Surrogate-model predictions

| Compound | Symmetry | System | Method | Remark | Result |
|---|---|---|---|---|---|
| SiC | P63mc | Sn migration by the vacancy mechanism, 4H, on Si's site, paired with a vacancy of Si, charge +2 | ML-r²SCAN | - | migration barrier 6.52 eV |
| monoclinic HfO2 | P21/c | Se on O's site next to interstitial F | ML-estimated HSE06 | shallow levels aren't counted | Ec − ε(+5/+3) 4.69 eV |
| C | Fd-3m | Mn migration by the interstitial mechanism, diamond-cubic, charge +2 | estimated r²SCAN | - | migration barrier 2.04 eV |
| beta-Ga2O3 | C2/m | C on Ga's site next to Mo on Ga's site | estimated HSE06 | shallow levels aren't counted | ε(+3/+2) − Ev 1.92 eV |